Estimates for ideal, clean interfaces

[ML-estimated r²SCAN+rVV10] TbTe(100)/RuO2(110) interface: work of separation W_sep = 2.9 J/m^2
[ML-estimated r²SCAN+rVV10] La2Zr2O7(110)/Sc2Se3(001) interface: work of separation W_sep = 0.73 J/m^2
[ML-estimated r²SCAN+rVV10] Cr3C2(001)/InS(100) interface (remark: this method failed a lab check: work of separation): work of separation W_sep = 2.24 J/m^2
[ML-estimated r²SCAN+rVV10] TiGa3(001)/ZrNi3(10-11) interface: work of separation W_sep = 4.35 J/m^2
[ML-estimated r²SCAN+rVV10] 4H SiC(10-10) on I41/a SrAu2O4(100): work of separation W_sep = 4.21 J/m^2
[ML-estimated r²SCAN+rVV10] Fd-3m YIr2(110) on Pm-3m ZrRh3(110): work of separation W_sep = 5.01 J/m^2
[ML-estimated r²SCAN+rVV10] Pt2B(10-10)/Ag3Sn(100) interface: work of separation W_sep = 2.33 J/m^2
[ML-estimated r²SCAN+rVV10] InSe(0001) [P6_3/mmc]/ScAlN2(010) [wurtzite (10-10)] interface: work of separation W_sep = 0.67 J/m^2
[ML-estimated r²SCAN+rVV10] rhombohedral Ga2O3(0001)/RbPrSe2(0001) interface: work of separation W_sep = 0.7 J/m^2
[ML-estimated r²SCAN+rVV10] CoAl(110)–MgSiN2(100) interface (remark: this method failed its lab check): work of separation W_sep = 2.15 J/m^2
[ML-estimated r²SCAN+rVV10] CoB(210)/NaCl(100) interface (remark: this method failed a lab check: work of separation): work of separation W_sep = 0.62 J/m^2
[ML-estimated r²SCAN+rVV10] LaZn5(11-21)/LaMg(111) interface: work of separation W_sep = 2.06 J/m^2